Estimates, from a fitted model

Columns: ML-estimated thermal conductivity [W/(m K)]; ML-estimated volume per atom [Å³]; ML-estimated rigidity modulus [GPa]; ML-estimated Young's modulus [GPa]; ML-estimated bulk modulus [GPa]
Ca5Co3: 5.8 27.8 12.4 31.5 32.1
AlSnTe3: 0.67 31.8 13.8 35.2 29.2
Ni2C: 27 9.23 72 189 218
MnCuF4: 3.1 12.21 29.1 77 80
Se0.9Te0.1F4: 0.9 15.60 7.2 18.3 12.7
SrBr2O6 (C2/c, monoclinic): 1.6 16.32 16.4 42.2 32.6
CsAg2Ge3F15: 0.75 15.14 10.9 28.1 25.7
Cd4SnGe3P8: 5.7 22.9 35.2 91 75
VRuAs: 10 14.75 65 173 170
Rb2Mg3Ni2Bi2Sb: 1.9 27.5 17.6 44.9 30.5
P3Se5: 2.1 25.8 11.7 29.2 17.0
SrAg2SnSe4: 0.49 26.5 14.3 36.9 36.7
Cu3NbS2.14Se1.86: 2.9 21.2 26.3 65 42.4
K2NaNb6Cl18: 1.6 23.7 12.9 33.2 24.6
RuSe: 10 16.72 54 141 143
Cr3Cu2H10C2O20: 1.8 10.55 15.4 39.6 29.1
Si3Ni2Se3: 7.4 17.67 41.5 107 82
Nd3Al5O12: 8 11.36 102 255 177
LiBiSeO: 1.1 18.09 27.2 69 61
Sr1.8Ca0.2Si5N8: 7.1 12.13 93 233 156
Ga4Fe2O9: 7.6 10.36 82 227 201
Tm2GeO5: 3.8 13.47 57 146 104
Ni3(ZnTe)2: 12 17.31 25.7 70 64
BaGeIn2S6: 0.8 24.9 19.1 50 38.2
Si0.06Ge0.94: 15 22.4 51 118 76
KTbZnCl6: 0.9 27.5 8.7 22.7 18.0
CuSnS2: 1.5 20.7 24.7 62 52
Ta2EuSe6: 1.5 24.8 20.2 49.9 44.6
NiRh2O4: 7.5 10.78 47.8 129 190
Zr5.95Cr0.85O1.32Te0.88: 4.6 18.57 63 167 136
Ho5(SiP)2: 3.3 22.7 51 129 84
CaC2O4: 3.8 12.83 18.4 47.9 48.0